Estimates for ideal, clean interfaces

At the estimated r²SCAN+rVV10 level, the PbS (110)/RbLuSe2 (10-14) interface shows an ideal work of separation of 0.6 J m⁻². At the estimated r²SCAN+rVV10 level, the Cu3Al (001)/TlBr (110) interface (remark: this method failed a lab check: work of separation) shows an ideal work of separation of 0.7 J m⁻². At the estimated r²SCAN+rVV10 level, Fm-3m Co2FeAl(110) on R-3c LaCuO3(11-20) shows an ideal work of separation of 3.2 J m⁻². According to estimated r²SCAN+rVV10, Fm-3m Rh(111) on Cmcm YGe(111) has an ideal work of separation of 3.6 J m⁻². According to estimated r²SCAN+rVV10, the body-centered cubic W (100)/TiIr3 (110) interface has an ideal work of separation of 5.9 J m⁻². According to estimated r²SCAN+rVV10, the Rh2P (111)/NdHg (110) interface has an ideal work of separation of 2.6 J m⁻². At the estimated r²SCAN+rVV10 level, the PbSe (100)/hexagonal CdS (11-20) interface shows an ideal work of separation of 0.4 J m⁻². According to estimated r²SCAN+rVV10, the interface between Bi (0001) and Li2SiO3 (100) (remark: this method failed a lab check: a work of adhesion's change between two substrates) has an ideal work of separation of 0.2 J m⁻².